Surrogate-model predictions

- hexagonal MnAs(10-11)/body-centered cubic Mo(110) stack: surrogate r2SCAN+rVV10 interfacial work of separation 3.25 J/m2
- Ta(110) on B2O3(01−11) (trigonal boria type): surrogate r2SCAN+rVV10 (remark: this method failed a lab check: a work of adhesion's change between two substrates) interfacial work of separation 1.01 J/m2
- cubic AgCl(100)/orthorhombic Bi2SiO5(100) stack: surrogate r2SCAN+rVV10 interfacial work of separation 0.71 J/m2
- cubic Lu2Ti2O7(110)/tetragonal AlInP2(100) [zincblende (110)] stack: surrogate r2SCAN+rVV10 interfacial work of separation 0.93 J/m2
- R-3m CuGaO2(01-12) on P4/nmm AgLaOS(001): surrogate r2SCAN+rVV10 interfacial work of separation 0.84 J/m2
- hexagonal TiB2(10-11)/hexagonal LaGa2(10-12) stack: surrogate r2SCAN+rVV10 interfacial work of separation 2.2 J/m2
- hcp Er(10-10)/monoclinic NbSb2(20-1) stack: surrogate r2SCAN+rVV10 interfacial work of separation 2.57 J/m2
- Pnma GeSe(100) on P2/c MgWO4(010): surrogate r2SCAN+rVV10 interfacial work of separation 0.32 J/m2
- fcc Cu(100)/orthorhombic Sr2Sn(100) stack: surrogate r2SCAN+rVV10 (remark: this method failed a lab check: work of separation) interfacial work of separation 1.38 J/m2
- Cu3Au-type NbIr3(100)/orthorhombic Sb2S3(101) stack: surrogate r2SCAN+rVV10 (remark: this method failed a lab check: work of separation) interfacial work of separation 2.94 J/m2
- Chevrel-phase Mo3Te4(01-12)/cubic TiCoSb(110) stack: surrogate r2SCAN+rVV10 (remark: this method failed a lab check: work of separation) interfacial work of separation 1.29 J/m2
- Pd(001) on Ta-ended TaN(0001) (tungsten carbide structure): surrogate r2SCAN+rVV10 (remark: this method has passed no lab check, and failed one on pairs that react) interfacial work of separation 5.88 J/m2
- NaCl-type HgPo(110)/cubic CsBr(110) stack: surrogate r2SCAN+rVV10 (remark: this method failed a lab check: work of separation) interfacial work of separation 0.41 J/m2
- hexagonal Mo2GaC(0001)/anti-K2NiF4-type Ca4P2O(101) stack: surrogate r2SCAN+rVV10 (remark: this method failed a lab check: work of separation) interfacial work of separation 2.21 J/m2
- orthorhombic ScSi(001)/bcc Cr(100) stack: surrogate r2SCAN+rVV10 interfacial work of separation 2.48 J/m2
- Pm-3m VRh3(110) on P2/c ScTaO4(110): surrogate r2SCAN+rVV10 (remark: this method failed a lab check: work of separation) interfacial work of separation 1.92 J/m2